Surrogate-model predictions

* orthorhombic YF3, interstitially diffusing B in charge state +3: ML-predicted r2SCAN migration enthalpy 1.09 eV
* HfZrO4 (Pc), nearest-neighbor pair of substitutional rhenium on the zirconium sublattice and a gallium atom occupying a zirconium site, an ordered alloy: estimated HSE06 binding energy associated with Ga_Zr(-1) + Re_Zr(+1) → Ga_Zr–Re_Zr(0) 0.27 eV
* 4H-SiC (P63mc), Y on C's site next to interstitial Li: ML-estimated HSE06 (remark: shallow levels aren't counted) +3/+2 charge-state transition energy above the VBM 0.26 eV
* HfO2 (Pca21), nearest-neighbor pair of interstitial Fe and substitutional Y on the Hf sublattice: ML-estimated HSE06 binding energy associated with Y_Hf(-1) + Fe_i(0) → Y_Hf–Fe_i(-1) 0.18 eV
* α-quartz SiO2 (P3221), Cu atom at an interstitial site beside As substituting for Si: ML-estimated HSE06 (remark: shallow levels aren't counted) thermodynamic +1/0 level above the valence band 3.1 eV
* α-Al2O3, interstitial Cr next to interstitial F: ML-predicted HSE06 binding energy for E_F pinned at mid-gap 0.85 eV
* beta-Si3N4 (P63/m), Zr_Si-O_i pair: surrogate HSE06 (remark: shallow levels aren't counted) transition level below conduction band (0/-2) 3.45 eV
* C (Fd-3m), Cd on C's site next to S on C's site: ML-HSE06 binding energy (positive if they attract) (Cd_C(-2) + S_C(+1) → Cd_C–S_C(-1)) 3.27 eV
* Ge (Fd-3m), +2 state of Nb in interstitial configuration, diamond-cubic: surrogate r2SCAN rate-limiting migration barrier 1.53 eV
* rhombohedral YOF, Mn_i in the +1 charge state: estimated r2SCAN migration barrier 1.75 eV
* anatase TiO2, Mg on the Ti sublattice directly beside the As-on-Ti substitution: ML-HSE06 (remark: shallow levels aren't counted) +2/+1 ionization level above the VBM 0.71 eV
* bixbyite In2O3 (Ia-3), As_O-Mg_In complex: estimated HSE06 binding energy associated with As_O(+5) + Mg_In(-1) → As_O–Mg_In(+4) 3.08 eV
* diamond cubic Si (Fd-3m), nearest-neighbour pair of the S_Si substitutional defect and the Cr_i defect: ML-predicted HSE06 reaction energy gain for S_Si(0) + Cr_i(+1) → S_Si–Cr_i(+1) 1.23 eV
* wurtzite AlN (P63mc), complex of an As atom occupying a N site and Ca substituting for Al: ML-HSE06 (remark: shallow levels aren't counted) 0/-1 ionization level above the VBM 2.34 eV
* rhombohedral perovskite LaAlO3, pair made of a vanadium interstitial defect and a substitutional silicon impurity at the lanthanum site: ML-HSE06 (remark: shallow levels aren't counted) charge-state transition level (+4/+5) under the CBM 4.54 eV
* wurtzite ZnO, Be_i interstitial beside a vacancy on the Zn site: estimated HSE06 (remark: shallow levels aren't counted) +1/0 level, VBM-referenced 0.16 eV